Calculated results with some random noise added

Al, B(i) diffusion | approximate r2SCAN | three-dimensional migration energy: 0.94 eV
MgO, Hf(i) diffusion, q=+2, unpaired electrons: 2 | approximate r2SCAN (remark: If the spin changes on the way, to 0 unpaired electrons, the barrier in r2SCAN could be as low as 0.82 eV; If the spin changes on the way, to 0 unpaired electrons, the barrier in HSE06 could be as low as 0.78 eV) | three-dimensional migration energy: 2.11 eV
monoclinic HfO2, oxygen-vacancy-assisted migration of oxygen-site nitrogen, q=+1 | approximate r2SCAN | E_mig along [1 -1 0]: 2.62 eV
AlN, Cr(i) diffusion, q=+3, unpaired electrons: 3 | approximate r2SCAN | energy barrier for migration within the (0 0 1) plane: 1.47 eV
Au, He(i) diffusion | approximate r2SCAN (remark: The final single points moved r2SCAN's barrier by -0.08 eV, so it depends on the k-points, or on which electronic state a run finds) | three-dimensional migration energy: 0.31 eV
θ-Al2O3, N(i) diffusion, q=-3 | approximate r2SCAN | E_mig along [0 1 0]: 2.06 eV
rutile SnO2, Hf(i) diffusion, q=+4 | approximate r2SCAN | E_mig along [0 0 1]: 1.34 eV
ZnTe, zinc-vacancy-assisted migration of zinc-site nickel, q=-2, unpaired electrons: 2 | approximate r2SCAN | three-dimensional migration energy: 1.11 eV
NiSi in Pnma, Sn migration by the vacancy mechanism, orthorhombic, on Ni's site, paired with a vacancy of Ni | approximate r2SCAN | E_mig along [0 1 0]: 2.3 eV
β-Si3N4, In(i) diffusion, q=+1 | approximate r2SCAN | E_mig along [0 0 1]: 0.08 eV
SiC in F-43m, Sn migration by the vacancy mechanism, 3C, on Si's site, paired with a vacancy of Si, charge -1, unpaired electrons: 1 | approximate HSE06 (remark: The final single points moved r2SCAN's barrier by -0.13 eV, so it depends on the k-points, or on which electronic state a run finds; At the lowest form or the saddle a carrier is only weakly bound, and spreads over much of the supercell) | three-dimensional migration energy: 5.31 eV